Approximate values from a learned model

According to ML-r²SCAN+rVV10 with HSE06 band edges, monolayer SnSe2 on a W(111) electrode (remark: this method failed a lab check) has an electron Schottky barrier of 0.34 eV.
At the ML-DFT (r2SCAN) level, DyGaCu5 (space group No. 123) shows a ρ(300 K) of 15.0 μΩ-cm.
At the ML-RPBE level, PuZnAsO (10-14) (space group No. 166) shows a ΔE_N (RPBE) of 1.05 eV.
At the ML-DFT (r2SCAN) level, ZrCrRuAl (110) (space group No. 216) shows a γ_surf of 2.12 J/m^2.
At the ML-DFT (r2SCAN) level, Cu2FeI (100) (space group No. 225) shows a vacuum work function of 4.45 eV.
At the ML-r²SCAN+rVV10 level, Ge15Se54Te31 glass (remark: a learned potential made the glass) shows an E of 15.6 GPa.
According to ML-DFT (r2SCAN), WSi3 (space group No. 223) has a K0 of 169 GPa.
At the ML-r²SCAN+rVV10 level, Bi5GeS5 (11-2) (space group No. 12) shows a vacuum work function of 4.12 eV.